Estimates, from a fitted model

For each compound: ML-estimated compression modulus [gigapascals]; ML-estimated formation enthalpy [eV/atom]; ML-estimated Debye temperature Θ_D [K]
PdNbTiN: 225 -1.04 410
Na<sub>2</sub>SeI<sub>6</sub>: 13.6 -0.59 120
CrSmP<sub>3</sub>: 117 -0.88 410
SnCu<sub>3</sub>K<sub>2</sub>F<sub>12</sub>: 38.3 -2.41 300
Fe<sub>3</sub>Mn<sub>10</sub>O<sub>16</sub>: 147 -1.96 470
NiMg<sub>3</sub>Rb<sub>4</sub>F<sub>12</sub>: 68 -3.30 440
CaCo<sub>4</sub>Bi<sub>12</sub>: 62 -0.04 160
ZrHgO3: 160 -2.42 330
KMg2Cd2V3O12: 87 -2.41 440
SeF6 (Im-3m): 6.0 -1.59 150
Ba<sub>2</sub>Ho<sub>0.95</sub>Y<sub>0.05</sub>TaO<sub>6</sub> (I4/m, tetragonal): 154 -3.52 410
CoSc<sub>3</sub>: 70 -0.26 290
SrFeV2O7: 68 -2.49 390
CrNaLiO<sub>4</sub>: 41.5 -2.03 400
AsBrO: 15.7 -0.94 170
V<sub>3</sub>O<sub>2</sub>: 212 -1.77 560
Sr3Fe2S2O9: 80 -2.31 380
Si<sub>4</sub>H<sub>3</sub>: 23.0 0.06 390
GaRhLa: 87 -0.82 210
PtSrF<sub>6</sub>: 25.6 -2.54 200
ZnO<sub>6</sub>Cl<sub>2</sub>: 20.9 -0.42 270
Tl<sub>2</sub>CoV<sub>2</sub>BaS<sub>8</sub>: 30.5 -0.96 190
GaHoO<sub>3</sub>: 188 -3.14 500
Au<sub>2</sub>AlTl: 87 -0.25 150
PbNbIN<sub>2</sub>: 60 -0.59 210
FeH<sub>3</sub>: 107 0.08 730
Rh<sub>2</sub>CeB<sub>2</sub>Si: 167 -0.81 400
LiFe4Sb12: 92 -0.12 300
BaAlH5: 35.4 -0.39 370
Al0.04Ir0.96: 360 -0.04 400
Sc<sub>0.2</sub>Tm<sub>0.8</sub>N: 193 -2.06 520
RhMn<sub>2</sub>Sb: 114 -0.34 250